Neural-network predictions for known or invented materials (not simulated directly)

Al<sub>2</sub>TeS<sub>2</sub> (R-3m, No. 166) was studied in ML-r²SCAN shifted to the HSE06 gap + spin-orbit coupling, where its refractive index in the long-wavelength limit equals 2.70.
Within ML-r²SCAN+U shifted to the HSE06 gap, NiBe<sub>2</sub>Mn<sub>3</sub>(PO<sub>4</sub>)<sub>6</sub> (P1, No. 1) is found to have a refractive index in the long-wavelength limit of 1.92.
Within ML-r²SCAN+rVV10 shifted to the HSE06 gap, Re<sub>6</sub>H<sub>4</sub>CuN<sub>5</sub> (P-1, No. 2) is found to have a refractive index in the long-wavelength limit of 3.44.
Within ML-r²SCAN+rVV10 shifted to the HSE06 gap, Ba<sub>7</sub>Ra<sub>7</sub>CaSn<sub>4</sub>Te<sub>19</sub> (P1, No. 1) is found to have a refractive index in the long-wavelength limit of 2.62.
SnTeO<sub>4</sub>F<sub>2</sub> (P2/c, No. 13) was studied in ML-r²SCAN+rVV10 shifted to the HSE06 gap, where its refractive index in the long-wavelength limit equals 1.79.
Within ML-r²SCAN+rVV10 shifted to the HSE06 gap, BaBiAlS<sub>4</sub> (barium bismuth aluminum sulfide) (P2<sub>1</sub>/m, No. 11) is found to have a refractive index in the long-wavelength limit of 2.54.
MgHgSeS (P-1, No. 2) was studied in ML-r²SCAN+rVV10 shifted to the HSE06 gap, where its refractive index in the long-wavelength limit equals 2.46.
Within ML-r²SCAN+rVV10 shifted to the HSE06 gap, Rb<sub>2</sub>KGdCl<sub>6</sub> (rubidium potassium gadolinium chloride) (Fm-3m, No. 225) is found to have a refractive index in the long-wavelength limit of 1.555.
CsKGeSe<sub>2</sub> (P-1, No. 2) was studied in ML-r²SCAN+rVV10 shifted to the HSE06 gap, where its refractive index in the long-wavelength limit equals 2.18.
YVLaTe<sub>3</sub> (yttrium vanadium lanthanum telluride) (Pnma, No. 62) was studied in ML-r²SCAN+rVV10 shifted to the HSE06 gap, where its refractive index in the long-wavelength limit equals 3.35.
Within ML-r²SCAN shifted to the HSE06 gap, SrTcF<sub>6</sub> (strontium technetium fluoride) (C2/m, No. 12) is found to have a refractive index in the long-wavelength limit of 1.556.
Within ML-r²SCAN+U shifted to the HSE06 gap, CaMnO<sub>3</sub> (calcium manganese oxide) (P-1, No. 2) is found to have a refractive index in the long-wavelength limit of 2.25.
C<sub>12</sub>H<sub>17</sub>NS (P2<sub>1</sub>, No. 4) was studied in ML-r²SCAN+rVV10 shifted to the HSE06 gap, where its refractive index in the long-wavelength limit equals 1.74.
Within ML-r²SCAN shifted to the HSE06 gap, LiClO<sub>4</sub> (F-43m, No. 216) is found to have a refractive index in the long-wavelength limit of 1.457.
Within ML-r²SCAN shifted to the HSE06 gap, Na<sub>2</sub>SrPa<sub>4</sub>O<sub>12</sub> (sodium strontium protactinium oxide) (P4/nbm, No. 125) is found to have a refractive index in the long-wavelength limit of 1.98.
Within ML-r²SCAN shifted to the HSE06 gap + spin-orbit coupling, Bi<sub>3</sub>TiVO<sub>9</sub> (bismuth titanium vanadium oxide) (P2<sub>1</sub>, No. 4) is found to have a refractive index in the long-wavelength limit of 2.41.
Tl2SnS3 (C2/m) was studied in ML-r²SCAN+rVV10 shifted to the HSE06 gap, where its refractive index in the long-wavelength limit equals 2.78.
B<sub>6</sub>H<sub>8</sub>FeN<sub>4</sub>O<sub>3</sub> (P-1, No. 2) was studied in ML-r²SCAN+rVV10 shifted to the HSE06 gap, where its refractive index in the long-wavelength limit equals 1.69.
Within ML-r²SCAN shifted to the HSE06 gap, Sr<sub>3</sub>LaWN<sub>5</sub> (strontium lanthanum tungsten nitride) (C2/m, No. 12) is found to have a refractive index in the long-wavelength limit of 2.40.
Within ML-r²SCAN shifted to the HSE06 gap, RbSr<sub>2</sub>GaF<sub>8</sub> (rubidium strontium gallium fluoride) (I4/mmm, No. 139) is found to have a refractive index in the long-wavelength limit of 1.439.
Within ML-r²SCAN shifted to the HSE06 gap, Ba2BS6 (P21/c) is found to have a refractive index in the long-wavelength limit of 2.18.
C<sub>13</sub>H<sub>16</sub>S<sub>2</sub>O<sub>2</sub> (Cc, No. 9) was studied in ML-r²SCAN+rVV10 shifted to the HSE06 gap, where its refractive index in the long-wavelength limit equals 1.77.
Within ML-r²SCAN+rVV10 shifted to the HSE06 gap, C<sub>16</sub>H<sub>32</sub>N<sub>6</sub>NiO<sub>14</sub> (P-1, No. 2) is found to have a refractive index in the long-wavelength limit of 1.64.
Y<sub>3</sub>Ag<sub>3</sub>Sn<sub>5</sub>Ge<sub>2</sub>Te<sub>14</sub>Se<sub>2</sub> (Pmna, No. 53) was studied in ML-r²SCAN shifted to the HSE06 gap, where its refractive index in the long-wavelength limit equals 3.88.